Estimates, from a fitted model

# ML-estimated energy of formation [eV per atom]; ML-estimated θ_D [K]; ML-estimated compression modulus [GPa]
Ta2Nd: 0.04, 163, 96
Li3La3AsP3: -1.34, 339, 61
Zn5GaCu6Pt2: -0.28, 293, 138
YK3Cl6: -2.44, 207, 16.5
Sr7Ta2O12: -3.25, 385, 103
Rb3Nd2Br9: -2.18, 137, 15.3
GdAl3: -0.45, 358, 73
Cu3SiO5: -1.58, 435, 98
MnCuO3 (space group R-3c): -1.42, 505, 162
CoSc2O4: -3.17, 596, 184
Pb0.68In0.32: -0.04, 102, 38.2
Ba6Ge23: -0.36, 253, 44.0
Ni2Sr: -0.09, 250, 83
CsBrSe4: -0.58, 123, 11.3
Ge3Bi2O6: -1.48, 279, 68
CuGa2Br8: -0.89, 128, 10.7
TaBr4O15: -0.31, 228, 19.3
Y3H8: -0.65, 512, 83
CuPO5H3 (space group P-1): -1.55, 424, 41.7
BeBrCo2: -0.41, 276, 61
WCu3C3: 0.28, 362, 169
NiNa2: 0.12, 214, 18.9
KSc3: 0.00, 239, 24.8
CsIF2 (space group Pnma): -1.99, 136, 14.6